Estimates from a network trained on simulations for real and hypothetical materials.

PdC10N2H10Cl2 (P-1) was studied in ML-HSE06, where its optical dielectric constant equals 3.14.

CaNi3Se4 (Cmcm) was studied in ML-r²SCAN, where its bulk modulus K equals 62 GPa.

Within ML-r²SCAN, the Pd–Er antisite pair in ScPdEr (Cmcm) (charge: 0) is found to have a formation energy of a close antisite pair of 2.25 eV.

Within ML-r²SCAN, CeTiGe3 (P63/mmc) is found to have a predicted band gap of 0.00 eV.

BaReO3 (Pm-3m) was studied in ML-r²SCAN, where its predicted band gap equals 1.13 eV.

the MnPd3Ge2 (130) surface (Pmc21) was studied in an ML model of the study of adsorption in HSE06 (starting from r²SCAN's structures), where its hybrid-DFT (HSE06) adsorption energy for *S equals -1.19 eV.

Within ML-r²SCAN, LiZnIrPdC2 (Pmmn) is found to have an orientation-averaged linear expansion coefficient α(300 K) of 11.5 ppm/K.

Within ML-r²SCAN, the Sc2In2N3 (112) surface (P4/mnc) is found to have a work function of 3.68 eV.

the MgZnAl4O8 (0001) surface (R3m) (from the bulk band edges) was studied in ML-r²SCAN, where its valence band maximum below the vacuum level equals 5.18 eV.

ZrNbSi3S (Cmcm) was studied in ML-r²SCAN, where its predicted band gap equals 0.00 eV.

the Ca3Zn3Si8 (012) surface (Immm) was studied in ML-r²SCAN, where its work function equals 3.83 eV.

MgGa2S4 (magnesium thiogallate) (I-42m) was studied in ML-r²SCAN, where its electron effective mass m* equals 0.268 m0.

Within ML-HSE06, MnZr4S8 (F-43m) is found to have a predicted band gap of 0.00 eV.

monolayer ZrS2 on Ti3C2Cl2 was studied in ML-r²SCAN+rVV10, where its unrelaxed work of separation W_sep equals 0.25 J/m^2.

the interface between crystalline HfN and HfO2 was studied in ML-r²SCAN (remark: a learned potential made the glass; this method failed a lab check), where its effective work function equals 3.55 eV.

Ca3MnVS6 (I4/mcm) (temperature: 300 K) was studied in ML-r²SCAN+rVV10, where its isotopically pure lattice thermal conductivity equals 1.50 W/mK.

Within ML-r²SCAN+rVV10, monolayer PtTe2 on Au(111) is found to have an unrelaxed work of separation W_sep of 0.94 J/m^2.

Ba4SnTeS4 (Ccce) was studied in ML-r²SCAN+D4, where its shear modulus equals 19.2 GPa.

Within ML-r²SCAN, CuNi2SeS2 (Cmc21) is found to have a predicted band gap of 0.00 eV.

Within ML-HSE06 + spin-orbit coupling, the InxGa1−xAs (x = 0.9375)/Ga0.4375Al0.5625As0.875P0.125 interface, strained to AlAs0.625Sb0.375 (001) (remark: this method failed a lab check) is found to have a band offset VBM(In0.9375Ga0.0625As) − VBM(Ga0.4375Al0.5625As0.875P0.125) of 0.33 eV.

ML PdS2 in contact with Sb(0001) was studied in ML-r²SCAN+rVV10, where its unrelaxed work of separation W_sep equals 0.30 J/m^2.

Within an ML model of a dielectric-dependent hybrid + spin-orbit coupling, the LaAlxSc1−xO3 (x = 0.75)/AgTaxSb1−xO3 (x = 0.5) interface, strained to SrTiO3 (001) (remark: this method failed a lab check) is found to have a band offset CBM(AgTa0.5Sb0.5O3) − CBM(LaAl0.75Sc0.25O3) of -1.91 eV.

O replacing Sb in Ti2FePtSb2 (I-42d) was studied in ML-r²SCAN with HSE06 band edges (remark: further charges may be stable), where its (+/0) level relative to the valence band maximum equals 0.36 eV.

the interface between Sr3Mo and HfO2 was studied in ML-r²SCAN (remark: a learned potential made the glass), where its unrelaxed work of separation equals 2.67 J/m^2.

a-Ga–Ge–Te–S (13 at.% Ga, 6 at.% Ge, 36 at.% Te and 45 at.% S) was studied in ML-r²SCAN+D3 (remark: a learned potential made the glass), where its form. energy equals -0.24 eV atom⁻¹.

Within ML-r²SCAN, the V3Ni5GeSb3 (201) surface (Cmmm) is found to have a r²SCAN adsorption energy of H of -0.80 eV.

ML GaSe in contact with Re(10-10) was studied in ML-r²SCAN+rVV10, where its unrelaxed work of separation W_sep equals 2.01 J/m^2.

Within ML-r²SCAN+rVV10, the (111) surface of Y5AsSe5 (C2/m) is found to have a surface formation energy of 0.76 J/m^2.

Within ML-r²SCAN+rVV10, YThGeAs (R3m) is found to have a predicted band gap of 0.00 eV.

Within ML-r²SCAN, YLi2F5 (C2) (remark: without LO-TO splitting) is found to have a highest Γ-point phonon frequency of 561 cm-1.

Within ML-r²SCAN, ZnGaPS (R3m) is found to have an electron effective mass m* of 0.31 m0.

Within ML-r²SCAN+rVV10, AuIrS2 (P63/mmc) is found to have a bulk modulus K of 132 GPa.